A fitted model's guesses for known or invented materials (not first-principles results)

1. Pm-3m PdCu3(111) on Fm-3m MnSe(100): ML-r2SCAN+rVV10 with HSE06 band edges (remark: this method failed a lab check) Ec − EF at the interface 1.23 eV